Machine-learning estimates, not calculations

surrogate HSE06 run on 4H-carborundum, interstitial F atom paired with a Mg substitutional on Si (remark: shallow levels aren't counted) finished: transition level above valence band (+1/0) = 0.52 eV
ML-HSE06 run on wurtzite gallium mononitride (P6₃mc, No. 186), interstitial H atom paired with an I substitutional on N (remark: shallow levels aren't counted) finished: transition level above valence band (+3/+1) = 1.6 eV